Surrogate-model predictions

Calculations on a vacancy on the N sublattice complexed with interstitial vanadium in c-boron nitride with surrogate HSE (remark: shallow levels aren't counted) yield an E(+/0) - E_VBM of 3.86 eV.
Calculations on diffusing H interstitials [-1] in MoS2 (bulk 2H) with ML-HSE06 yield an energy barrier for diffusion (excluding formation) of 0.72 eV.
With estimated r2SCAN, we obtain for Al_i in the +3 charge state in zinc-blende InP a migration barrier of 1.57 eV.
Calculations on the -1 state of diffusing Br interstitials in Si [Fd-3m] (diamond-cubic) with ML-r2SCAN yield a migration barrier of 1.14 eV.
With surrogate HSE06, we obtain for the Re_Zr substitutional defect and interstitial Co on neighbouring sites in monoclinic ZrO2 [P21/c] a fixed-charge binding energy for Re_Zr(+2) + Co_i(+1) → Re_Zr–Co_i(+3) of -0.08 eV.
Calculations on the P_Si-Cl_i complex in 4H-SiC [P63mc] with ML-estimated HSE06 yield a charge-neutral pair binding energy of 2.15 eV.
With ML-predicted HSE06, we obtain for a complex of Li in place of one Ga atom and Se substituting for O in monoclinic Ga2O3 a binding energy (positive if they attract) (Li_Ga(-2) + Se_O(0) → Li_Ga–Se_O(-2)) of 0.39 eV.
Calculations on Ru in interstitial configuration in the +1 charge state in YOF (rhombohedral) with ML-estimated r2SCAN yield a kinetic barrier to long-range diffusion of 2.04 eV.
With ML-HSE06, we obtain for substitutional Li on the Ga sublattice next to substitutional P on the Ga sublattice in wurtzite GaN a fixed-charge binding energy for Li_Ga(-1) + P_Ga(+2) → Li_Ga–P_Ga(+1) of 1.47 eV.
Calculations on a nearest-neighbor pair of iron substituting for aluminum and calcium at an aluminum site in alpha-Al2O3 [R-3c] with ML-predicted HSE06 yield a pair binding energy (Ca_Al(-1) + Fe_Al(-2) → Ca_Al–Fe_Al(-3)) of -0.65 eV.
Calculations on a complex of F in place of one S atom and a Cr atom at an interstitial site in tungstenite (WS2) [P63/mmc] with estimated HSE06 (remark: shallow levels aren't counted) yield a ε(+1/0) above the valence band maximum of 1.23 eV.
With estimated HSE06, we obtain for Fe on Hf's site next to a vacancy of O in ferroelectric orthorhombic HfO2 an association energy for Fe_Hf(-2) + v_O(+1) → Fe_Hf–v_O(-1) of 1.13 eV.
Calculations on Mn_int, q = +4 in HfZrO4 [Pc] (ordered ferroelectric) with ML-estimated r2SCAN yield a migration barrier of 2.47 eV.
With ML-estimated HSE06, we obtain for a single Te atom replacing O and P occupying one Si site on neighbouring sites in α-quartz SiO2 a stabilization energy of the pair in P_Si(+1) + Te_O(+1) → P_Si–Te_O(+2) of -0.7 eV.
With ML-estimated HSE06, we obtain for the As_Si substitutional defect adjacent to a single Mo atom replacing Si in hafnon (HfSiO4) a charge-neutral pair binding energy of 0.62 eV.
With ML-HSE06, we obtain for the La_Cu-H_i complex in Cu2O [Pn-3m] (remark: shallow levels aren't counted) a location of ε(+2/+1) above the valence band edge of 0.25 eV.
With ML-predicted HSE06, we obtain for Ag at a Sn site next to an extra, interstitial H atom in litharge-type SnO a binding energy (positive if they attract) (Fermi level at the valence band's top) of 0.45 eV.
With estimated HSE06, we obtain for a nearest-neighbor pair of Te on the N site and a Ge atom occupying an Al site in wurtzite AlN a binding energy at E_F = the valence band's top of -1.17 eV.
Calculations on B replacing a Ge atom next to a Ni_i interstitial in germanium with ML-estimated HSE06 yield a binding energy (attraction positive) for B_Ge(-1) + Ni_i(0) → B_Ge–Ni_i(-1) of 0.18 eV.
With estimated HSE06, we obtain for N in place of one As atom next to a Na_In substitution in CuAu-I ordered InGaAs2 [P-4m2] (an ordered alloy) (remark: shallow levels aren't counted) a transition level above valence band (0/-1) of 0 eV.
Calculations on Zn hopping via vacancies in Ag [Fm-3m] (fcc, on Ag's site, paired with a vacancy of Ag) with estimated r2SCAN yield a kinetic barrier to long-range diffusion of 0.58 eV.